# ML estimates

tetragonal La2GeRh9 [P4/mmm, tetragonal] by ML-r²SCAN -> bare plasma frequency ωpl 4.06 eV